Learned estimates of DFT results for possibly hypothetical materials (not simulated directly).

ML-r²SCAN run on intermetallic WV3 [P4/mmm] finished: Debye temperature = 316 K
ML-r²SCAN run on ScAg6Al [P4/mmm] finished: Debye temperature = 240 K
ML-r²SCAN run on NaEuTiO4 (sodium europium titanium oxide) [Pbcm] finished: Debye temperature = 443 K
ML-r²SCAN+rVV10 run on Zr4BN2 [Cmcm] finished: Debye temperature = 574 K
ML-r²SCAN run on Lu4Ge3 [I-43d] finished: Debye temperature = 272 K
ML-r²SCAN run on Na6AlCr2Ga3S8O4 [I-4] finished: Debye temperature = 343 K
ML-r²SCAN+rVV10 run on Sr2Ag2Se2S [P42nm] finished: Debye temperature = 234 K
ML-r²SCAN run on intermetallic Cu8Au2Ga [P-1] finished: Debye temperature = 267 K
ML-r²SCAN+rVV10 run on NbSeI [R3m] finished: Debye temperature = 219 K
ML-r²SCAN+rVV10 run on Tm3As3IrSe4S [P-6m2] finished: Debye temperature = 255 K
ML-r²SCAN run on La2Au6Ga [P-3m1] finished: Debye temperature = 154 K
ML-r²SCAN run on ScPd5Te (scandium palladium telluride) [P4/mmm] finished: Debye temperature = 270 K
ML-r²SCAN run on Cu2InAlOS3 [P1] finished: Debye temperature = 346 K
ML-r²SCAN run on Mg2Ga6Rh3O (magnesium gallium rhodium oxide) [Cmcm] finished: Debye temperature = 328 K
ML-r²SCAN+rVV10 run on intermetallic Sr2Bi3 [Cc] finished: Debye temperature = 144 K
ML-r²SCAN run on CaSnNb2O8 (calcium tin niobium oxide) [C2/m] finished: Debye temperature = 398 K